orthorhombic inverse perovskite Sr₃SiO, substitutional yttrium on the strontium site
functional: ML-hybrid DFT (HSE06)
remark: further charges may be stable
(+1/0) charge transition level above the VBM: 0.70 eV

CsBC₃BrF₉ in P2₁3, native boron interstitial
functional: ML-r2SCAN with HSE06 band edges
remark: further charges may be stable
(+1/0) charge transition level above the VBM: 3.74 eV

AgSbS in Pnma, Br on S's site
functional: ML-hybrid DFT (HSE06)
remark: further charges may be stable
(+1/0) charge transition level above the VBM: 0.51 eV

ordered ZnSe₀.₈₇₅Te₀.₁₂₅ in F4̄3m, native selenium interstitial
functional: ML-hybrid DFT (HSE06)
remark: further charges may be stable
(+1/0) charge transition level above the VBM: 0.25 eV

La2Ti2O7 in C2/m, O vacancy
functional: ML-r2SCAN with HSE06 band edges
remark: further charges may be stable
(+1/0) charge transition level above the VBM: 4.19 eV

α-Mg₃Sb₂, hydrogen interstitial
functional: ML-r2SCAN+rVV10 with HSE06 band edges
remark: further charges may be stable
(+1/0) charge transition level above the VBM: 0.29 eV

Pb₃GeO₅ in P2₁, substitutional chlorine on the oxygen site
functional: ML-hybrid DFT (HSE06)
remark: further charges may be stable
(+1/0) charge transition level above the VBM: 3.14 eV

HgCd₂Te₃ in Cc, tellurium-on-mercury antisite
functional: ML-hybrid DFT (HSE06)
remark: further charges may be stable
(+1/0) charge transition level above the VBM: 0.32 eV

alpha-PbO2-type MgF₂, hydrogen interstitial
functional: ML-hybrid DFT (HSE06)
remark: further charges may be stable
(+1/0) charge transition level above the VBM: 6.89 eV

Ba₄Au₂AsP in P2/m, native barium interstitial
functional: ML-r2SCAN+rVV10 with HSE06 band edges
remark: further charges may be stable
(+1/0) charge transition level above the VBM: 1.11 eV

K2MgH4 in I4/mmm, Cu on Mg's site
functional: ML-hybrid DFT (HSE06)
remark: further charges may be stable
(+1/0) charge transition level above the VBM: 2.40 eV

Ag2Ti4O9 in C2/m, Al on Ti's site
functional: ML-r2SCAN with HSE06 band edges
remark: further charges may be stable
(+1/0) charge transition level above the VBM: 0.45 eV